- K5In5Sn2Bi3Sb10P5 (P-1): ML-r2SCAN+rVV10 rigidity modulus 14.6 GPa
- W2O3(PO4)2 (P4): ML-r2SCAN rigidity modulus 51 GPa
- CoRh4Al5 (P4/mmm): ML-r2SCAN rigidity modulus 122 GPa
- LaV2Al9 (Pm): ML-r2SCAN rigidity modulus 63 GPa
- Al2Te2Se (Cc): ML-r2SCAN+rVV10 rigidity modulus 19.2 GPa
- BaPbSiS4 (P2_1/m): ML-r2SCAN+rVV10 rigidity modulus 15.2 GPa
- Ba13Sr4Ga7Pd2Rh2 (Imma): ML-r2SCAN rigidity modulus 11.1 GPa
- Y2Co5Si4 (Fmmm): ML-r2SCAN rigidity modulus 87 GPa